Surrogate-model predictions

| Compound | Symmetry | Case | Functional | Association energy for (Sn_Mg-vanadium_i) (q = +4) from Sn_Mg (q = +2) + vanadium_i (q = +2) (positive means attraction) [eV] |
|---|---|---|---|---|
| MgO | Fm-3m | Sn on Mg's site next to interstitial vanadium (V, which isn't a vacancy) | ML-estimated HSE06 | -1.5 |